Surrogate-model predictions

ML-estimated HSE06 gives a nearest-neighbor O_N–Cl_N pair in zinc-blende BN a binding energy Eb (positive if bound) for (Cl_N-O_N)⁺¹ from Cl_N⁰ + O_N⁺¹ of 1.45 eV.

estimated HSE06 predicts that a nearest-neighbor Co_i–As_N pair in hexagonal GaN has a binding energy Eb (positive if bound) for (As_N-Co_i)⁺¹ from As_N⁰ + Co_i⁺¹ of 0.22 eV.

ML-predicted HSE06 predicts that N on O's site next to Ta on Si's site in Si2N2O in Cmc21 has a binding energy Eb (positive if bound) for (N_O-Ta_Si)⁻¹ from N_O⁻¹ + Ta_Si⁰ of 0.3 eV.

ML-estimated HSE06 predicts that a nearest-neighbor La_Al–Ca_Al pair in wurtzite AlN in #186 has a binding energy Eb (positive if bound) for (Ca_Al-La_Al)⁺² from Ca_Al⁺¹ + La_Al⁺¹ of 0.04 eV.

surrogate HSE06 predicts that P on Ge's site next to Zn on Ge's site in diamond-cubic Ge in Fd-3m has a binding energy Eb (positive if bound) for EF = Ev + Eg/2 of 0.9 eV.

surrogate HSE06 predicts that a Li interstitial defect next to a vanadium dopant on a Si site in 4H-SiC has a binding energy Eb (positive if bound) for neutral defects of 2.3 eV.

surrogate HSE06 predicts that a nearest-neighbor Vac_Zn–C_O pair in zincite (ZnO) has a binding energy Eb (positive if bound) for (C_O-Vac_Zn)⁰ from C_O⁰ + Vac_Zn⁰ of 3.59 eV.

ML-predicted HSE06 predicts that a nearest-neighbor Sc_Hf–Nb_Hf pair in ferroelectric orthorhombic HfO2 has a binding energy Eb (positive if bound) for Fermi level at the host's own trapped hole's level of -0.1 eV.